Estimates, from a fitted model

ML-estimated a-axis lattice constant [Å]
P63/mmc TbMnPb is 5.18
Br3Mn2 (No. 206) is 7.3
CeSb3 (No. 221) is 4.62
Cl3RbSb (No. 194) is 8.7
ClGe3NaS10Sr4 (No. 173) is 10.3
HfMgN2 (No. 166) is 3.30
BaTi0.46Mn0.54O3 (No. 166) is 5.78
R-3m NaDySe2 is 4.11
In6.8Ga0.2Te10 (No. 155) is 14.4
P213 Zn2H8Se3N2O12 is 9.3
CoIr2S7Sr2 (No. 113) is 9.2
CuHf6I12 (No. 148) is 11.7
Nb2In0.07Pb0.93C (No. 194) is 3.30
R3 Tl4SrSn3Se9 is 9.4
Ca1.75Nd0.25CoO4 (No. 139) is 4.07
R-3m La0.58Gd0.42 is 4.15
CsMnN3O6 (No. 146) is 8.6
LuCu3Mn4O11.95N0.05 (No. 204) is 7.5
AsCd2I (No. 166) is 5.03
Pd3PrSi (No. 221) is 4.46
Au2Ce2Mg (No. 127) is 7.9
F5K3O2Te (No. 88) is 8.0
Fe4InSi12Yb7 (No. 83) is 10.2
P6/mmm Si6TbMn6 is 5.52